Approximate values from a learned model:

| Compound | Space group | System | Method | Remark | (0/1-) thermodynamic transition level below the conduction band edge [eV] |
|---|---|---|---|---|---|
| BiMgVO₅ (bismuth magnesium vanadium oxide) | P2₁/c | point defect F_O | ML-HSE06 hybrid DFT | further charges may be stable | 0.2 |
| AgHg₂AlS₄ (silver mercury aluminum sulfide) | I4̄2m | point defect Pt_Al | ML-r2SCAN with HSE06 band edges | further charges may be stable | 0.4 |
| TmAgSe2 | P212121 | N on Se's site | ML-r2SCAN with HSE06 band edges | further charges may be stable; 4f levels left out | 2.0 |
| CuAl₃As₂Se₂ | P4̄m2 | point defect V_Se | ML-DD-RSH-CAM | further charges may be stable | 1.1 |
| HfGe₃SeS₄ | P1 | point defect Ge_Hf | ML-HSE06 hybrid DFT | further charges may be stable | 0.5 |
| WSeS | P63mc | Ni on W's site | ML-r2SCAN+rVV10 with HSE06 band edges | further charges may be stable | 0.8 |
| Sr₂Mg₂GeSi | P4mm | substitutional vanadium on the strontium site | ML-r2SCAN with HSE06 band edges | further charges may be stable | 0.1 |
| Ba3SbN | P63/mmc | interstitial N | ML-HSE06 hybrid DFT | further charges may be stable | 0.6 |
| MgCdTe₂ (magnesium cadmium telluride) | P4̄m2 | point defect In_Cd | ML-HSE06 hybrid DFT | further charges may be stable | 0.3 |
| Ag₂Al₂Se₃S | C2 | point defect N_Se | ML-r2SCAN+rVV10 with HSE06 band edges | further charges may be stable | 2.2 |
| Cs4PbO4 | P-1 | interstitial O | ML-HSE06 hybrid DFT | further charges may be stable | 1.3 |
| Ag₂CdGeTe₂Se₂ | C2 | point defect V_Se | ML-DD-RSH-CAM | further charges may be stable | 0.1 |
| BaGeTi₃O₉ | P6̄c2 | point defect Au_O | ML-DD-RSH-CAM | further charges may be stable | 1.7 |
| Cs₄AsS₅ | C2/m | point defect V_S | ML-DD-RSH-CAM | further charges may be stable | 0.8 |
| GaP (gallium phosphide) | F4̄3m | point defect Pᵢ | ML-HSE06 hybrid DFT | further charges may be stable | 1.0 |
| ScGa₃N₄ (scandium gallium nitride) | Cm | point defect N_Ga | ML-r2SCAN with HSE06 band edges | further charges may be stable | 1.0 |
| SnTe (tin telluride) | Pnma | point defect C_Te | ML-r2SCAN+rVV10 with HSE06 band edges | further charges may be stable | 0.3 |
| LaSb₃S₆ | R3̄m | substitutional vanadium on the antimony site | ML-r2SCAN+rVV10 with HSE06 band edges | further charges may be stable | 0.8 |
| Sc2(SeO3)2(SeO4) | P21/c | N on O's site | ML-r2SCAN with HSE06 band edges | further charges may be stable | 3.5 |
| CdAlAsSe | R3m | C on As's site | ML-DD-RSH-CAM | further charges may be stable | 2.1 |
| GaScN₂ (gallium scandium nitride) | I4̄2d | point defect N_Sc | ML-r2SCAN with HSE06 band edges | further charges may be stable | 1.4 |
| Ga₇AlSb₈ (gallium aluminum antimonide) | F4̄3m | point defect O_Sb | ML-r2SCAN+rVV10 with HSE06 band edges | further charges may be stable | 0.6 |
| NaP (sodium phosphide) | P2₁2₁2₁ | point defect Ta_P | ML-HSE06 hybrid DFT | further charges may be stable | 0.3 |
| La2MgPtO6 | P21/c | N on O's site | ML-r2SCAN with HSE06 band edges | further charges may be stable | 2.1 |
| Ag2In2SeS3 | C2 | Ag vacancy | ML-HSE06 hybrid DFT | further charges may be stable | 1.3 |
| MgHg₂S₃ (magnesium mercury sulfide) | Imm2 | point defect V_S | ML-DD-RSH-CAM | further charges may be stable | 0.0 |
| ZnTiO₃ (zinc titanium oxide) | R3̄ | point defect Al_Ti | ML-HSE06 hybrid DFT | further charges may be stable | 3.9 |
| Li₃La₃As₄ (lithium lanthanum arsenide) | I4̄3d | point defect C_As | ML-HSE06 hybrid DFT | further charges may be stable | 0.7 |
| brownmillerite Sr₂ScGaO₅ | - | point defect Fe_Sc | ML-HSE06 hybrid DFT | further charges may be stable | 1.3 |
| CuAlSnSe₄ (copper aluminum tin selenide) | I4̄ | substitutional vanadium on the aluminum site | ML-r2SCAN+rVV10 with HSE06 band edges | further charges may be stable | 0.2 |
| Rb₂PtCl₆ (rubidium platinum chloride) | Fm3̄m | point defect N_Cl | ML-HSE06 hybrid DFT | further charges may be stable | 0.2 |
| Hf₃ZrS₈ (hafnium zirconium sulfide) | R3̄m | point defect As_S | ML-r2SCAN+rVV10 with HSE06 band edges | further charges may be stable | 1.0 |